Output of a DFT surrogate for real and hypothetical materials (not first-principles results):

ML-r2SCAN predicts that Pt<sub>6</sub>BaB<sub>4</sub> [P-3m1] has a first (lowest) plasmon energy of 14.6 eV.
ML-r2SCAN gives Rh<sub>4</sub>Pd<sub>4</sub>Ca<sub>3</sub> [Immm] a first (lowest) plasmon energy of 8.6 eV.
ML-r2SCAN gives CoTcYSi<sub>2</sub> [Pm] a first (lowest) plasmon energy of 18.4 eV.
ML-r2SCAN gives InPt<sub>2</sub>La [P2<sub>1</sub>/m] a first (lowest) plasmon energy of 12.0 eV.
ML-r2SCAN gives In<sub>9</sub>Zn<sub>2</sub>Y<sub>3</sub> [Immm] a first (lowest) plasmon energy of 12.1 eV.
ML-r2SCAN predicts that ScMoAl [Amm2] has a first (lowest) plasmon energy of 17.1 eV.
ML-r2SCAN predicts that CuMg<sub>6</sub>Li [I4/mmm] has a first (lowest) plasmon energy of 11.0 eV.
ML-r2SCAN predicts that Ni<sub>9</sub>TiSi<sub>2</sub> [P4/mmm] has a first (lowest) plasmon energy of 18.7 eV.
ML-r2SCAN predicts that intermetallic ErIrSn$_{2}$ [Immm] has a first (lowest) plasmon energy of 15.7 eV.
ML-r2SCAN predicts that Al<sub>2</sub>Ga<sub>2</sub>Ag<sub>3</sub> [P-1] has a first (lowest) plasmon energy of 12.3 eV.
ML-r2SCAN gives VIn<sub>3</sub>As<sub>4</sub>Rh<sub>6</sub>W [R-3m] a first (lowest) plasmon energy of 17.7 eV.
ML-r2SCAN gives BeCo<sub>3</sub> [Cmcm] a first (lowest) plasmon energy of 17.3 eV.